# Output of a DFT surrogate for known or invented materials

At the ML-r²SCAN0 level, BaZn3O4 (I-42m) shows a static dielectric constant ε0 of 12.1.
At the ML-r²SCAN level, Li3BiIn2Se6 (No. 2) shows a static dielectric constant ε0 of 34.3.
At the ML-r²SCANh level, Cs3Li2SiAs3 (C2/m) shows a static dielectric constant ε0 of 11.0.
According to ML-r²SCAN, ZnCd2O3 (No. 166) has a static dielectric constant ε0 of 21.6.